Estimates, from a fitted model

Columns: ML-estimated band-gap energy [eV]; ML-estimated energy of formation [eV/atom]; ML-estimated low-frequency dielectric constant; ML-estimated atomic volume [Å³ per atom]
SrMg5O6 = 6.6, -3.1, 11.2, 10.78
Ba9Cd6Si4As15 = 1.1, -0.8, 16.9, 27.8
Gd₀.₄La₁.₆Ti₂O₇ = 3.7, -3.6, 56, 12.42
Sc₂Mo₂Se₂S₅ = 1.0, -1.4, 17.8, 19.84
Ni₀.₉₇Mn₀.₀₃O = 3.7, -1.3, 12.7, 9.13
Ir₁₁(CuO₆)₅ = 0.51, -0.75, 15.3, 10.63
Mg2NBr (Pna21) = 3.8, -1.3, 11.5, 16.40
Rb4Ca3TeO8 = 4.1, -2.3, 10.9, 16.66
CsNi = 1.5, 0.13, 8.8, 40.2
BiLaTe₀.₇₅Se₀.₂₅SO = 0.46, -1.8, 61, 24.9
Al₀.₂₉Mn₀.₇₁N = 1.2, -0.74, 17.3, 10.35
Sr₃Sn₂I₁₄ = 1.7, -1.1, 8.7, 42.8
Au₀.₉₈Cu₀.₀₂Br₂ = 1.3, -0.18, 8.0, 29.2
NaN0.4Br0.6O3 = 4.6, -0.79, 6.3, 14.24
Mn5Te4Se = 1.9, -0.60, 14.8, 26.4
Ba₄S₇ = 2.7, -1.8, 10.1, 29.0
S0.99Se0.01 = 2.7, -0.02, 5.7, 25.7
Ti₄CdAs₄O₁₉ = 3.2, -2.2, 16.0, 12.77
NiO₀.₈₉F₀.₁₁ = 3.8, -1.3, 10.7, 9.53
BaGeS₄Zn = 3.6, -1.3, 9.2, 25.3
Cs₁.₉₆K₀.₀₄RbBiBr₆ = 2.7, -1.5, 9.8, 41.0
LiGdS₂ = 3.4, -2.1, 17.2, 20.9
Na₄SrFe₂O₆ = 2.4, -2.0, 11.0, 14.27
Be₀.₉Cd₃Zn₀.₁Te₄ = 1.9, -0.47, 10.3, 30.4